| formula | symmetry | case | functional | remark | result |
|---|---|---|---|---|---|
| monoclinic Mg2HfF8 | C2/m | 300 K | ML-r2SCAN | - | isotopically pure lattice thermal conductivity 4 W m-1 K-1 |
| bilayer AgYP2Se6 | - | - | ML-r2SCAN+rVV10 | this method failed a lab check | separation energy per unit area 0.25 J/m² |
| monoclinic SrScGaS4 | P21/m | (010) facet, from the bulk band edges | ML-r2SCAN+rVV10 | - | valence band maximum below the vacuum level 6.0 eV |
| cubic Cu | Fm-3m | dilute solid solution of bismuth | ML-r2SCAN | - | enthalpy of solution from the pure element 1.9 eV |
| hexagonal Al3Si7Ir2Pt5 | P-62m | - | ML-r2SCAN | - | predicted electronic band gap 0.0 eV |
| tetragonal LiHgAsO4 | I-4 | neutral Vac_As, As-rich chemical potentials | ML-r2SCAN | - | formation energy 8.9 eV |
| HgCd3Te4 | Amm2 | - | ML-HSEsol | - | low-frequency dielectric constant 12 |
| tetragonal Ni2B(110) grown on orthorhombic MoO3(100) | - | - | ML-r2SCAN+rVV10 | this method failed a lab check | work of separation per unit area 1.7 J/m² |
| amorphous Al76B24 oxynitride with 11% N | - | - | ML-r2SCAN+rVV10 | a learned potential made the glass | Young's modulus (Y) 145 GPa |
| monolayer GeS on Fe(110) | - | - | ML-r2SCAN+rVV10 | - | work of adhesion W_adh for rigid separation 3.3 J/m² |
| Cu(Sb) alloy at 800 K | - | - | ML-r2SCAN | - | grain boundary segregation free energy -0.7 eV |
| TiNi on amorphous ZrO2 | - | - | ML-r2SCAN | a learned potential made the glass | work of adhesion W_ad for rigid separation 3.7 J/m² |